A machine-learned model estimated all of the following values to approximate the stated functional; they are not calculations or measurements. Some random noise has been added.

Entry for B at a site normally held by Si located at the Si(111)/Nb3Ir (relaxed from COD 4124664) boundary (remark: an idealized interface): surrogate r2SCAN interface segregation energy (lowest-energy interface site minus semiconductor bulk site) = -1.0 eV.
Method: surrogate HSE06; property: binding energy (cost of moving the two defects far apart, all species neutral); structure: the nearest-neighbour configuration of the F_Si substitutional defect and Cr at a site normally held by Ge in SiGe; value: 2.01 eV.
Applied to a defect pair in InGaZnO4 with Fe at an interstitial site next to F substituting for O, surrogate HSE06 gives the pair binding energy (neutral charge states, negative if unbound) as -0.5 eV.
System: substitutional Cr with interstitial S as its nearest neighbour in silicon; functional: surrogate HSE06; binding energy (energy released when two neutral defects form a neutral pair): 1.1 eV.
Going by surrogate HSE06, the incremental interstitial binding energy for the Cu interstitial held at the vacancy-dopant cluster Te2V in germanium (remark: all defects neutral) should be 2.31 eV.
For a system consisting of an extra B atom between lattice sites bound to the Al3V cluster in germanium, the surrogate HSE06 trapping energy (energy released when the neutral cluster binds one more neutral interstitial) is 5.0 eV.
Evaluating the neutral complex binding energy for a single Si atom replacing Y paired with the Si_O substitutional defect at nearest-neighbour distance in bixbyite Y2O3 with surrogate HSE06 gives 3.9 eV.
The work of adhesion (energy per area to part the interface into relaxed surfaces, leaving the impurity where the energy is lower) obtained with surrogate r2SCAN+rVV10 for NiAl(110)/Si-ended CoSi(111) (FeSi structure) with a sheet density of 7.5e14 O atoms per cm² between film and substrate (remark: this method has passed no lab check, and failed one on pairs that react) is about 1.4 J/m².
For CuPd(110)/YF3(001) (β-YF3 structure) with 9.2e14 atoms/cm² of Mg between film and substrate (remark: not checked against measurements), surrogate r2SCAN gives the relaxed adhesion energy (work per area to split the interface, minimized over which surface keeps the impurity) as 0.9 J/m².
At the surrogate r2SCAN level, the interfacial dopant segregation energy for an interface between YPt2 (relaxed from COD 2310882) and Si(001) containing substitutional B on the Si site (remark: an idealized interface) is about -0.4 eV.
At the surrogate r2SCAN level, the interfacial segregation energy for substitutional P on the Ge site in the interfacial region of Zr3Si2/Ge(111) (remark: an idealized interface) is -2.1 eV.
The entry for Pt(001) deposited over F at 12.4 atoms per nm² on X1 oxyorthosilicate-type La2SiO5(100) (remark: this method failed a lab check: a work of adhesion's change between two substrates) records the surrogate r2SCAN+rVV10 relaxed work of separation (impurity left on the energetically preferred surface) as about 1.44 J/m².
Going by surrogate r2SCAN+rVV10, the relaxed separation work (lower of the values for leaving the impurity on the film or on the substrate) for Pb(001) on MnP-type NiSi(011) with 2.5e14 atoms/cm² of S where the two meet (remark: this method has passed no lab check, and failed one on pairs that react) should be 1.22 J/m2.
Surrogate HSE06 predicts the association energy (energy released on pairing, with all species neutral) for an extra S atom between lattice sites and a single O interstitial side by side in ZrSiO4 to be 2.2 eV.
Density functional theory with surrogate r2SCAN puts the work of separation (relaxed, with the impurity staying on whichever surface gives the lower energy) for ZrN(001) (rock salt structure) coated with Ta(110), with 8.6 Zr atoms per square nanometre at the boundary (remark: not checked against measurements) at about 2.4 J/m².
When the Os(0001)/tetragonal zirconia-type ZrO2(101) interface after the addition of 1.3e15 atoms/cm² of P (remark: not checked against measurements) is treated with surrogate r2SCAN, the relaxed work of separation (impurity left on the energetically preferred surface) is about 0.2 J/m2.
In this work, the pairing energy (isolated neutral defects minus neutral pair, positive if bound) for Si containing one Ta atom in place of a host Si atom and Zr substituting for Si as nearest neighbours at the surrogate HSE06 level is about 2.8 eV.
